According to ML-r2SCAN+rVV10, the corundum-structured In₂O₃(112̄0)–AgMg(110) interface (remark: this method failed a lab check) has a work of separation (WoS) of 1.9 J m-2.

According to ML-r2SCAN, Fr₂KSnF₆ (space group Fm3̄m) has an electron effective mass of 2.7 m0.

According to ML-r2SCAN, Ti₂Ta₃W (103̄) (space group P1̄) has a surface energy per unit area of 2.5 J m-2.

At the ML-HSE06 level, BaLaAgS₃ (001) (space group Cmcm) (from the bulk band edges) shows an E_vac − E_VBM of 5.4 eV.